Estimates, from a fitted model

Columns: ML-estimated bulk modulus [GPa]; ML-estimated Debye temperature [K]; ML-estimated Young modulus [GPa]; ML-estimated melting temperature [kelvins]; ML-estimated highest optical phonon frequency [wavenumbers]
Sm2CaGa2O7, 150, 481, 179, 1885, 721
Na₂Ho₀.₂Er₁.₈B₂SeO₁₀, 100, 439, 111, 1443, 1247
RbBr₃, 8, 112, 11.1, 485, 235
ErS₀.₈₅Se₀.₁₅Cl, 39, 219, 53, 1478, 333
Cs₆Ba₃Ga₂F₁₈, 31, 207, 36.5, 1087, 483
SrTiF6, 46, 341, 69, 979, 650
Al₂BaH₈, 26, 386, 49.0, 738, 1692
Ga1.95Sn0.05, 60, 280, 73, 407, 216
Ho₃Zn₃N₅, 140, 410, 202, 1845, 634
CaS0.2O0.8 (Fm-3m), 90, 542, 151, 2604, 387
La₀.₉₈Bi₀.₀₂Co₁.₉As₂, 90, 317, 141, 1619, 264
Ti₃Si₀.₂₃Ge₀.₇₇C₂, 180, 730, 317, 2466, 678
V₉Pd, 180, 408, 166, 1858, 315
In₆As, 41, 143, 33.9, 432, 152
Cs₄RuO₄, 29, 165, 31.0, 1027, 668
RhSi6, 130, 500, 156, 1179, 465
AlOI, 29, 240, 45.5, 1205, 885
CaNi₀.₂Mg₁.₈N₂, 100, 588, 160, 1719, 666
Mo₀.₄Ir₀.₆B₂, 310, 559, 394, 2032, 830
Dy₂Zr₂O₇, 170, 517, 232, 2547, 780
PrZn₀.₃₉Pt₁.₆₁, 120, 215, 111, 1783, 194
Ca0.9409Sr0.0291Sn0.52Si1.5O5, 120, 570, 148, 1826, 1075
LuGa₂O₄, 180, 477, 218, 2080, 751
HoMg₉N₇, 120, 665, 208, 1937, 621
Al2MgSe4, 44, 265, 58, 1368, 432
SrP₃N₃ClF₇, 21, 257, 29.1, 560, 1250
Co₂AlN, 210, 568, 271, 1675, 579
GaCrF6, 36, 458, 97, 1228, 656
Zn₂C, 140, 506, 212, 1444, 438
Mo2Sb2O7, 80, 374, 124, 1259, 777
Ba4SiO6, 77, 295, 91, 1913, 843
Lu₂Si₄O₁₁, 100, 480, 144, 1765, 1143